These calculated values have been blurred a little, so none is exact.

With approximate HSE06 with spin–orbit coupling, the change in n-type Schottky barrier height for Sb_Si at the a-Ti0.50Si0.50/Si contact (plane 4, site 6, 4 Si neighbours, wide sample 6) is -0.39 eV.
For In for Si in plane 4 (site 1, with 2 Ge and 2 Si as neighbours) at a contact of amorphous Ti0.50(Si,Ge)0.50 on Si0.5Ge0.5, wide sample 7, the change in n-type Schottky barrier height expected from approximate HSE06 with spin–orbit coupling is 0.28 eV.
According to approximate HSE06 with spin–orbit coupling, the change in n-type Schottky barrier height for sample 1 of the junction between amorphous Ti0.50Ge0.50 and the underlying Ge with one Ga atom in an interstice of the film (site 2, coordination shell of 1 Ti and 5 Ge) equals -0.06 eV.
Question: For Sn substituting for Si on the film side of the interface between Si and amorphous Ti0.50Si0.50 (sample 21, site 7, coordinated by 4 Ti and 4 Si), what is the change in n-type Schottky barrier height in approximate r²SCAN (VASP, relaxed, spin orbit: False)? Answer: -0.11 eV.
The change in n-type Schottky barrier height for Ga for Ge in plane 2 (site 3, with 2 Ge and 2 Si as neighbours) at a contact of amorphous Ti0.33(Si,Ge)0.67 on Si0.5Ge0.5, sample 2, according to approximate r²SCAN (Ansatz, on VASP's structure), is about 0.21 eV.
This section concerns sample 14 of the contact of amorphous Ti0.50Si0.50 on silicon with Si replaced by Sb at plane 4, site 1 (4 Si neighbours), whose change in n-type Schottky barrier height in approximate r²SCAN (VASP, unrelaxed) is -0.64 eV.
As for sample 2 of the contact of amorphous Co0.50Si0.50 on silicon with Si replaced by P at plane 3, site 1 (4 Si neighbours), the change in n-type Schottky barrier height with approximate HSE06 (VASP, unrelaxed) comes out at about -0.9 eV.
For Ga for Si in plane 1 (site 1, with 2 Ge and 2 Si as neighbours) at a contact of amorphous Ti0.50(Si,Ge)0.50 on Si0.5Ge0.5, sample 11, we find the approximate HSE06 with spin–orbit coupling change in n-type Schottky barrier height to be 0.62 eV.
